Learned estimates of DFT results for possibly hypothetical materials (not first-principles results):

ML-PBEsol run on Zn4B6O13 (110) surface (No. 217) finished: ionization potential = 6.94 eV
ML-r²SCAN run on MoRh2Ir (No. 38) finished: plasma frequency = 4.69 eV
ML-r²SCAN run on Ca3In4Sb2O12 (P-1), neutral O vacancy, O-rich finished: defect formation energy = 3.62 eV
ML-r2SCAN+rVV10 run on amorphous Si58Y33H9 (2.596 g/cc) (remark: a learned potential made the glass) finished: Young's modulus = 107 GPa
ML-r²SCAN run on Hf (P63/mmc), dilute Si solute finished: heat of solution from its element = -0.59 eV
ML-r²SCAN run on TlEr3S5 (101) surface (No. 12) finished: surface energy = 0.51 J/m²
ML-r²SCAN run on NbIn2Y4 (No. 136) finished: predicted band gap = 0.00 eV
an ML model of the study of adsorption in HSE06+D4 (starting from r2SCAN+rVV10's structures) run on MnGa2Ge (110) surface (No. 136) finished: adsorption energy of O by HSE06+D4 = -0.28 eV
ML-HSE06 run on C7H5ClN2O (No. 14) finished: electronic permittivity = 3.04
ML-r2SCAN with HSE06 band edges run on Nb3Au on AlGaN2(0001) (remark: this method failed a lab check) finished: electron barrier = 1.03 eV
ML-r²SCAN run on Nb2P4O15 (No. 148) finished: hole mass = 10.8 m_e
ML-r2SCAN+rVV10 run on K6CdP2Te (R-3m), neutral Te vacancy, Te-rich finished: defect formation energy = 3.87 eV
ML-r2SCAN with HSE06 band edges run on Li4CoPdO6 (C2), N on O's site (remark: further charges may be stable) finished: transition level above valence band (0/-1) = 1.91 eV
ML-r²SCAN run on Mn4CoIr (No. 123) finished: predicted band gap = 0.00 eV
ML-r²SCAN run on PdGa in contact with AlGaN2 (10-10) finished: interface energy = 1.81 J/m²
an ML model of the study of adsorption in HSE06+D4 (starting from r2SCAN's structures) run on Ti5Cr3O (P63/mcm), (11-21) surface finished: adsorption energy of H by HSE06+D4 = -1.37 eV
ML-r²SCAN run on ThMgCd4 (11-24) surface (No. 191) finished: surface energy = 0.92 J/m²
ML-r²SCAN run on Sc3Pd2 (No. 127) finished: bulk modulus = 96 GPa
ML-HSE06 run on ZnInPS (Pmn21) finished: predicted band gap = 1.94 eV
ML-r²SCAN run on Hf16Co3Ir24Pt21 (No. 107) finished: plasma frequency = 2.87 eV
ML-r²SCAN run on Cu (No. 225), Si in dilute solid solution finished: heat of solution from its element = -0.22 eV
ML-r²SCAN run on Ba3Pa2Si2Ni4Ge8 (No. 107) finished: shear modulus = 46.2 GPa
ML-r²SCAN run on LaFe2P2 (101) surface (No. 139) finished: work function = 4.38 eV
ML-r2SCAN on a learned potential's paths run on Sr2Ta2O7 (No. 36), strontium vacancy hopping, ion charge: 2, path: the easiest finished: migration barrier = 2.61 eV